Approximate values from a learned model for known or invented materials (not simulated directly):

[ML-r²SCAN with hybrid band edges] a-Zn0.8Ti0.2O1.2/4H-SiC (remark: a learned potential made the glass; this method failed a lab check): electron barrier = -1.15 eV
[ML-r²SCAN with hybrid band edges] a-B0.8Mg0.2O1.2N0.13/In2AsP (remark: a learned potential made the glass; this method failed a lab check): electron barrier = 4.65 eV
[ML-r²SCAN with hybrid band edges] a-Ti0.7Hf0.3O2/4H-SiC (remark: a learned potential made the glass; this method failed a lab check): electron barrier = -0.22 eV
[ML-r²SCAN with hybrid band edges] amorphous Zr0.5Si0.5Te1.07Sn0.46 on GaN (remark: a learned potential made the glass; this method failed a lab check): electron barrier = 0.81 eV
[ML-r²SCAN with hybrid band edges] a-B0.9Tb0.1O1.5/4H-SiC (remark: a learned potential made the glass; this method failed a lab check; 4f levels left out): electron barrier = 2.97 eV
[ML-r²SCAN with hybrid band edges] a-Sc0.6Zr0.4N1.13/4H-SiC (remark: a learned potential made the glass; this method failed a lab check): electron barrier = -0.63 eV
[ML-r²SCAN with hybrid band edges] a-Si0.9Zr0.1O1.71N0.19/4H-SiC (remark: a learned potential made the glass; this method failed a lab check): electron barrier = 2.54 eV
[ML-r²SCAN with hybrid band edges] amorphous Hf0.6Si0.4O1.22N0.52 on Ge (remark: a learned potential made the glass; this method failed a lab check): electron barrier = 2.50 eV
[ML-r²SCAN with hybrid band edges] a-Dy0.8Zr0.2O1.6/4H-SiC (remark: a learned potential made the glass; this method failed a lab check; 4f levels left out): electron barrier = 0.01 eV
[ML-r²SCAN with hybrid band edges] a-Sc0.9B0.1O1.5/InAlAs2 (remark: a learned potential made the glass; this method failed a lab check): electron barrier = 1.90 eV
[ML-r²SCAN with hybrid band edges] amorphous Ho0.7Y0.3O1.5 on GaN (remark: a learned potential made the glass; this method failed a lab check; 4f levels left out): electron barrier = 1.29 eV
[ML-r²SCAN with hybrid band edges] amorphous Sc2O3 on InAs (remark: a learned potential made the glass; this method failed a lab check): electron barrier = 3.30 eV
[ML-r²SCAN with hybrid band edges, after melting in r²SCAN] a-Si2Ga2O7/SiGe (remark: this method failed a lab check): electron barrier = 1.36 eV
[ML-r²SCAN with hybrid band edges] amorphous Hf0.6Nb0.4O2.2 on InP (remark: a learned potential made the glass; this method failed a lab check): electron barrier = 1.76 eV
[ML-r²SCAN with hybrid band edges] amorphous Ti0.6Nd0.4O1.8 on GaN (remark: a learned potential made the glass; this method failed a lab check; 4f levels left out): electron barrier = 1.08 eV
[ML-r²SCAN with hybrid band edges] a-Ge0.7Ti0.3O2/GaN (remark: a learned potential made the glass; this method failed a lab check): electron barrier = 1.35 eV
[ML-r²SCAN with hybrid band edges] a-Tb2Hf2O7/WSe2 monolayer (remark: a learned potential made the glass; this method failed a lab check; 4f levels left out): electron barrier = 2.34 eV
[ML-r²SCAN with hybrid band edges] a-Zn0.7Er0.3O0.7N0.3/4H-SiC (remark: a learned potential made the glass; this method failed a lab check; 4f levels left out): electron barrier = -1.40 eV
[ML-r²SCAN with hybrid band edges] a-Al0.7Si0.3O1.65/InGaSb2 (remark: a learned potential made the glass; this method failed a lab check): electron barrier = 3.61 eV
[ML-r²SCAN with hybrid band edges] a-TaTmO4/MoS2 monolayer (remark: a learned potential made the glass; this method failed a lab check; 4f levels left out): electron barrier = 2.13 eV
[ML-r²SCAN with hybrid band edges] a-SiO1.45N0.36/Ga2AsSb (remark: a learned potential made the glass; this method failed a lab check): electron barrier = 3.83 eV
[ML-r²SCAN with hybrid band edges] a-Ti0.9Nb0.1O2.05/MoS2 monolayer (remark: a learned potential made the glass; this method failed a lab check): electron barrier = 0.40 eV
[ML-r²SCAN with hybrid band edges] a-Al0.7Si0.3N/GaN (remark: a learned potential made the glass; this method failed a lab check): electron barrier = 1.44 eV
[ML-r²SCAN with hybrid band edges] a-Mg0.6Hf0.4O1.4/GaN (remark: a learned potential made the glass; this method failed a lab check): electron barrier = 1.58 eV